1. C26H24LiAs6O6 [P-1]: ML-r2SCAN+rVV10 estimated band gap 2.02 eV
2. intermetallic YScCu2 [Fm-3m]: ML-r2SCAN meta-GGA estimated band gap 0.00 eV